Machine-learning estimates, not calculations

| crystal | theory | work of separation [J/m2] |
|---|---|---|
| cubic Ti3AlN (100)/cubic Ti2C (110) stack | ML-estimated r²SCAN+rVV10 | 3.59 |